compound & symmetry & method & result \\
\hline
MnZn₄Ru₃F₂₀ & No. 83 & ML-r2SCAN+U & vibrational contribution to the free energy at 100 K 49.0 meV/atom \\
BaGeOS & Pbcm & ML-DFT-r2SCAN & predicted rate of change of the minimum vertical gap with the natural logarithm of volume 0.70 eV \\